Surrogate-model predictions

| formula | method | remark | work of separation W_sep [J m⁻²] |
|---|---|---|---|
| YMg (110)/MgB9N (0001) | ML-estimated r2SCAN+rVV10 | this method failed a lab check: work of separation | 2.04 |
| RuSi (100)/CaSe (100) | ML-estimated r2SCAN+rVV10 | - | 1.05 |
| Ti (0001)/Ni3Se2 (10-11) | ML-estimated r2SCAN+rVV10 | - | 3.41 |
| Mn2Au (001)/PaN (100) | ML-estimated r2SCAN+rVV10 | - | 2.51 |
| Pb (100)/Nb5Ge3 (211) | ML-estimated r2SCAN+rVV10 | - | 1.91 |
| Fm-3m ZrC(100) on I4/mcm BaTe2(112) | ML-estimated r2SCAN+rVV10 | this method failed a lab check: work of separation | 0.84 |
| Fd-3m LaRu2(100) on P-3m1 ZrS2(0001) | ML-estimated r2SCAN+rVV10 | this method failed a lab check: work of separation | 1.69 |
| CoSn2 (100)/LuMg (111) | ML-estimated r2SCAN+rVV10 | - | 2.72 |